A fitted model's guesses for possibly hypothetical materials:

With ML-r²SCAN+rVV10 with HSE06 band edges, we obtain for the Rb$_{2}$O(111) (Fm$\bar{3}$m)/BaAu$_{2}$O$_{4}$(110) (I4$_{1}$/a) interface a valence band discontinuity ΔE$_{v}$ (positive if higher in the film) of 0.84 eV. Calculations on the Pr$_{2}$O$_{2}$Se(01$\bar{1}$1) (P$\bar{3}$m1)/SrZrO$_{3}$(100) (Pm$\bar{3}$m) interface with ML-r²SCAN+rVV10 with HSE06 band edges (remark: 4f levels left out) yield a valence band discontinuity ΔE$_{v}$ (positive if higher in the film) of 1.59 eV. With ML-r²SCAN+rVV10 with HSE06 band edges, we obtain for the RbF(100) (Fm$\bar{3}$m)/SrHfO$_{3}$(101) (Pnma) interface a valence band discontinuity ΔE$_{v}$ (positive if higher in the film) of -2.70 eV. Calculations on the BaSe(100) (Fm$\bar{3}$m)/BaB$_{2}$Se$_{6}$(001) (Cmce) interface with ML-r²SCAN+rVV10 with HSE06 band edges yield a valence band discontinuity ΔE$_{v}$ (positive if higher in the film) of 1.00 eV. With ML-r²SCAN+rVV10 with HSE06 band edges, we obtain for the Cs$_{2}$PbCl$_{6}$(111) (Fm$\bar{3}$m)/Ta$_{3}$N$_{5}$(001) (Cmcm) interface a valence band discontinuity ΔE$_{v}$ (positive if higher in the film) of -2.00 eV. Calculations on the MgIn$_{2}$S$_{4}$(100) (Fd$\bar{3}$m)/SrTe(100) (Fm$\bar{3}$m) interface with ML-r²SCAN+rVV10 with HSE06 band edges yield a valence band discontinuity ΔE$_{v}$ (positive if higher in the film) of -1.86 eV. With ML-r²SCAN+rVV10 with HSE06 band edges, we obtain for the SiS$_{2}$(100) (Ibam)/Al$_{2}$O$_{3}$(0001) (R$\bar{3}$c) interface a valence band discontinuity ΔE$_{v}$ (positive if higher in the film) of -0.06 eV. With ML-r²SCAN+rVV10 with HSE06 band edges, we obtain for the Ca$_{4}$Sb$_{2}$O(001) (I4/mmm)/InSe(0001) (P6$_{3}$/mmc) interface a valence band discontinuity ΔE$_{v}$ (positive if higher in the film) of 1.46 eV.